# A fitted model's guesses for materials that may not exist (not calculations)

Calculations on rhombohedral Sc4GeAs3 (No. 146) with ML-r2SCAN meta-GGA yield a C44 of 44.4 GPa.